formula & symmetry & functional & static permittivity \\
\hline
Ag3Sn2Ge3P6 & I-43m, no. 217 & ML-r²SCAN & 23.0 \\
ZrSeO4 & Pca2_1, no. 29 & ML-r2SCAN+D4 & 14.2 \\
GaNbO4 & P-1, no. 2 & ML-r²SCAN & 15.8 \\
Na3Mo2O7Br & P6_3/mmc, no. 194 & ML-r²SCAN & 7.0 \\
BeSr2MoO6 & I4/m, no. 87 & ML-r²SCAN & 33.5 \\
NaNiP3O9 & Pmc21 & ML-r2SCAN+U, with HSE06's ε∞ & 5.19 \\
Rb2VO3 & Cmce, no. 64 & ML-r2SCAN+U, with HSE06's ε∞ & 7.8 \\
Ag2TaSbO6 & C2/m & ML-r²SCAN & 30.6 \\
SnO(WO3) & I4_1/acd, no. 142 & ML-r2SCAN+D4 & 35.5 \\
K2AcYIn2Se7 & I4_1md, no. 109 & ML-r2SCAN and r2SCAN+rVV10 & 12.8 \\
TbZnB5O10 & P2_1/c, no. 14 & ML-r²SCAN & 8.7 \\
NaMg4TaFeAs4 & P1, no. 1 & ML-r²SCAN & 20.2 \\